{"compound": "Sc₂FeInC", "space_group": "No. 123", "method": "ML-r²SCAN", "daylight through a 10 nm film [%]": 26}
{"compound": "Sc₅GaZn₄", "space_group": "No. 12", "method": "ML-r²SCAN", "daylight through a 10 nm film [%]": 26}
{"compound": "LaRh", "space_group": "No. 63", "method": "ML-r²SCAN", "daylight through a 10 nm film [%]": 17}
{"compound": "Nb₃PdB", "space_group": "No. 63", "method": "ML-r²SCAN", "daylight through a 10 nm film [%]": 19}
{"compound": "V3Co5Ni3W3", "space_group": "R3m", "method": "ML-r²SCAN", "daylight through a 10 nm film [%]": 11}
{"compound": "MoNi5Ge2", "space_group": "Immm", "method": "ML-r²SCAN", "daylight through a 10 nm film [%]": 20}
{"compound": "Nb₅Pt₂", "space_group": "No. 66", "method": "ML-r²SCAN", "daylight through a 10 nm film [%]": 15}
{"compound": "MgPd₇Si₂", "space_group": "No. 139", "method": "ML-r²SCAN", "daylight through a 10 nm film [%]": 25}
{"compound": "YGe₂", "space_group": "No. 74", "method": "ML-r²SCAN", "daylight through a 10 nm film [%]": 23}
{"compound": "DyNiZn₁₁", "space_group": "No. 12", "method": "ML-r²SCAN", "daylight through a 10 nm film [%]": 20}
{"compound": "Ca₂LaLi₆", "space_group": "No. 191", "method": "ML-r²SCAN", "daylight through a 10 nm film [%]": 56}
{"compound": "Nb₂Co₂Pt", "space_group": "No. 127", "method": "ML-r²SCAN", "daylight through a 10 nm film [%]": 14}
{"compound": "Y₄Bi₇Si₆", "space_group": "No. 229", "method": "ML-r²SCAN", "daylight through a 10 nm film [%]": 15}
{"compound": "BaPt₇Si₂", "space_group": "No. 8", "method": "ML-r²SCAN", "daylight through a 10 nm film [%]": 24}
{"compound": "SrPdSn₃", "space_group": "No. 107", "method": "ML-r²SCAN", "daylight through a 10 nm film [%]": 20}
{"compound": "HfCrC", "space_group": "Pmmn", "method": "ML-r²SCAN", "daylight through a 10 nm film [%]": 24}
{"compound": "Ca2RuZn3Al4", "space_group": "P-4m2", "method": "ML-r²SCAN", "daylight through a 10 nm film [%]": 27}
{"compound": "Ba₂PdMg₄Ge₃", "space_group": "No. 115", "method": "ML-r²SCAN", "daylight through a 10 nm film [%]": 29}
{"compound": "Sr₂BaCo₂Pt₇", "space_group": "No. 166", "method": "ML-r²SCAN", "daylight through a 10 nm film [%]": 24}
{"compound": "Dy₃ErMg₄Al₄Ge₈", "space_group": "No. 156", "method": "ML-r²SCAN", "daylight through a 10 nm film [%]": 21}
{"compound": "Nd₃MgNi₂", "space_group": "No. 123", "method": "ML-r²SCAN", "daylight through a 10 nm film [%]": 27}
{"compound": "Sc₆Ir₅Au", "space_group": "No. 65", "method": "ML-r²SCAN", "daylight through a 10 nm film [%]": 43}
{"compound": "ordered HfSn₀.₅Si₀.₅", "space_group": "No. 38", "method": "ML-r²SCAN", "daylight through a 10 nm film [%]": 26}
{"compound": "Ni₆GeTe₂", "space_group": "No. 107", "method": "ML-r²SCAN", "daylight through a 10 nm film [%]": 32}